Estimates for ideal, clean interfaces

surrogate r2SCAN+rVV10 predicts that R-3m Pt2Te3(0001) on Pm-3m LaMg(100) has a work of separation of 1.85 J/m². surrogate r2SCAN+rVV10 predicts that Pm-3m ZrRh3(111) on Fm-3m CeO2(110) (remark: this method failed a lab check: work of separation) has a work of separation of 1.95 J/m². surrogate r2SCAN+rVV10 gives P6/mmm YbSi2(11-20) on F-43m GaAs(111)B (remark: this method failed a lab check: work of separation) a work of separation of 1.61 J/m². surrogate r2SCAN+rVV10 predicts that Zr5Si3(0001) [P6_3/mcm]/Rh(111) [Fm-3m] has a work of separation of 4.8 J/m². surrogate r2SCAN+rVV10 gives LiGa(100) [Fd-3m]/LaMg2(110) [Fd-3m] a work of separation of 1.69 J/m². surrogate r2SCAN+rVV10 gives CsF(100) [Fm-3m]/Rh2O3(010) [Pbcn] a work of separation of 0.7 J/m². surrogate r2SCAN+rVV10 gives BiTaO4(010) [Pnna]/ScAlN2(100) [Pmc2_1] [wurtzite (11-20)] a work of separation of 1.76 J/m². surrogate r2SCAN+rVV10 predicts that orthorhombic perovskite-type CaTiO3(001) with a CuAu(101) overlayer (remark: this method failed a lab check: a work of adhesion's change between two substrates) has a work of separation of 0.76 J/m². surrogate r2SCAN+rVV10 predicts that Na(110) [Im-3m]/Nb6C5(110) [C2/m] has a work of separation of 1.4 J/m². surrogate r2SCAN+rVV10 gives Mo5Si3(101) [I4/mcm]/PdCoO2(0001) [R-3m] a work of separation of 5.44 J/m². surrogate r2SCAN+rVV10 predicts that VIr3(111) [Pm-3m]/BeO(0001)A [P6_3mc] (remark: this method failed a lab check: work of separation) has a work of separation of 2.53 J/m². surrogate r2SCAN+rVV10 gives YPt3(110) [Pm-3m]/BaZrO3(100) [Pm-3m] (remark: this method failed a lab check: work of separation) a work of separation of 1.96 J/m². surrogate r2SCAN+rVV10 gives fluorite-type PbF2(110) with a Ce(001) overlayer (remark: this method failed a lab check: a work of adhesion's change between two substrates) a work of separation of 2.47 J/m². surrogate r2SCAN+rVV10 predicts that Cu(110) [Fm-3m]/Rb2TeCl6(110) [Fm-3m] (remark: this method failed a lab check: work of separation) has a work of separation of 0.42 J/m². surrogate r2SCAN+rVV10 gives BaS(100) [Fm-3m]/Li3Sb(100) [Fm-3m] a work of separation of 0.98 J/m². surrogate r2SCAN+rVV10 predicts that I4/mmm In(001) on I4/mmm TiAl3(112) has a work of separation of 1.66 J/m².